Surrogate-model predictions

hexagonal Co(101̄1) with a MAX-phase V₂GaC(0001) overlayer by estimated r²SCAN+rVV10 => work of separation 5.24 J/m²
orthorhombic ZnGeN₂(100) with a hexagonal ZrNi₃(101̄0) overlayer by estimated r²SCAN+rVV10 (remark: this method failed a lab check: work of separation) => work of separation 3.24 J/m²
TiN(001) on top of Ta₂Si(101) by estimated r²SCAN+rVV10 (remark: this method has passed no lab check, and failed one on pairs that react) => work of separation 3.01 J/m²
hexagonal Hf₂S(0001) with a L12-ordered CuAu₃(111) overlayer by estimated r²SCAN+rVV10 => work of separation 4.11 J/m²
tetragonal TeO₂(101) with a rhombohedral KPrTe₂(101̄4) overlayer by estimated r²SCAN+rVV10 => work of separation 0.77 J/m²
orthorhombic SrN₆(001) with a rhombohedral CuRhO₂(011̄2) overlayer by estimated r²SCAN+rVV10 => work of separation 1.3 J/m²
P42/mnm TiO2(101) on R-3m KSmS2(0001) by estimated r²SCAN+rVV10 => work of separation 0.28 J/m²
body-centered cubic K(110) with a delafossite PtCoO₂(011̄2) overlayer by estimated r²SCAN+rVV10 => work of separation 1.2 J/m²
cubic Rb₂Se(110) with a D8m W₅Si₃(110) overlayer by estimated r²SCAN+rVV10 (remark: this method failed a lab check: work of separation) => work of separation 1.01 J/m²
Pb(001) on top of SrF₂(111) by estimated r²SCAN+rVV10 (remark: this method failed a lab check: a work of adhesion's change between two substrates) => work of separation 0.26 J/m²
tetragonal Y₂BiO₂(101) with a trigonal ZrTe₂(0001) overlayer by estimated r²SCAN+rVV10 => work of separation 0.85 J/m²
spinel ZnRh₂O₄(100) with a rhombohedral Ca₂PI(101̄4) overlayer by estimated r²SCAN+rVV10 => work of separation 2.23 J/m²